the V (110)/SrSnO3 (001) interface was studied in ML-r²SCAN+rVV10 (remark: this method failed a lab check), where its work of separation equals 4.06 J/m².

the Hf (0001)/NbN (110) interface was studied in ML-r²SCAN+rVV10 (remark: this method failed a lab check), where its work of separation equals 4.41 J/m².

Within ML-r²SCAN+rVV10, Au(111) on KMgF3(110) (cubic perovskite structure) (remark: this method failed a lab check) is found to have a work of separation of 0.43 J/m².

Within ML-r²SCAN+rVV10, the Os (0001)/Ta2B (101) interface (remark: this method failed a lab check) is found to have a work of separation of 5.39 J/m².

Within ML-r²SCAN+rVV10, the Os (0001)/PbF2 (110) interface (remark: this method failed a lab check) is found to have a work of separation of 0.75 J/m².

the Na (110)/La2SiO5 (100) interface was studied in ML-r²SCAN+rVV10 (remark: this method failed a lab check), where its work of separation equals 0.65 J/m².

the Au (001)/BP (110) interface was studied in ML-r²SCAN+rVV10 (remark: this method failed a lab check), where its work of separation equals 1.93 J/m².

Within ML-r²SCAN+rVV10, the CuPd (110)/RuO2 (110) interface (remark: this method failed a lab check) is found to have a work of separation of 1.89 J/m².

the Al (001)/TiSi (110) interface was studied in ML-r²SCAN+rVV10 (remark: this method failed a lab check), where its work of separation equals 2.23 J/m².

the Re (0001)/Re-terminated ReB2 (0001) interface was studied in ML-r²SCAN+rVV10 (remark: this method failed a lab check), where its work of separation equals 5.80 J/m².

the CuAu (101)/VC (001) interface was studied in ML-r²SCAN+rVV10 (remark: this method failed a lab check), where its work of separation equals 1.99 J/m².

Within ML-r²SCAN+rVV10, the Tl (0001)/TiC (110) interface (remark: this method failed a lab check) is found to have a work of separation of 1.89 J/m².

the Tl (0001)/rutile-type GeO2 (100) interface was studied in ML-r²SCAN+rVV10 (remark: this method failed a lab check), where its work of separation equals 0.54 J/m².

Within ML-r²SCAN+rVV10, the Pd (001)/CaO (001) interface (remark: this method failed a lab check) is found to have a work of separation of 1.18 J/m².

Ni(001) on Ti-ended Ti2SnC(0001) (211 MAX structure) was studied in ML-r²SCAN+rVV10 (remark: this method failed a lab check), where its work of separation equals 5.44 J/m².

Rh(111) on TiC(001) (rock salt structure) was studied in ML-r²SCAN+rVV10 (remark: this method failed a lab check), where its work of separation equals 3.74 J/m².

Within ML-r²SCAN+rVV10, the Pt3Sn (111)/Ti-terminated Ti2SC (0001) interface (remark: this method failed a lab check) is found to have a work of separation of 4.88 J/m².

CoAl(110) on GaN(11−20) (wurtzite structure) was studied in ML-r²SCAN+rVV10 (remark: this method failed a lab check), where its work of separation equals 2.13 J/m².

Within ML-r²SCAN+rVV10, the CoAl (110)/B-terminated VB2 (0001) interface (remark: this method failed a lab check) is found to have a work of separation of 4.11 J/m².

Within ML-r²SCAN+rVV10, the Ta (110)/MoN (0001) interface (remark: this method failed a lab check) is found to have a work of separation of 5.54 J/m².

the Pd (001)/Sc-terminated ScB2 (11−21) interface was studied in ML-r²SCAN+rVV10 (remark: this method failed a lab check), where its work of separation equals 3.81 J/m².

the Al3Sc (111)/β-gallia-type Al2O3 (100) interface was studied in ML-r²SCAN+rVV10 (remark: this method failed a lab check), where its work of separation equals 0.42 J/m².

the Ir (001)/Ca-terminated CaTiO3 (010) interface was studied in ML-r²SCAN+rVV10 (remark: this method failed a lab check), where its work of separation equals 1.40 J/m².

the Zr (0001)/BaO (001) interface was studied in ML-r²SCAN+rVV10 (remark: this method failed a lab check), where its work of separation equals 1.41 J/m².